Estimated by a model fitted to DFT

Formula	Method	Remark	Interfacial work of separation [J/m²]
cubic Laves phase PrPt$_2$(110) grown on orthorhombic perovskite NaMgF$_3$(001)	ML-r2SCAN+rVV10	this method failed a lab check: work of separation	1.1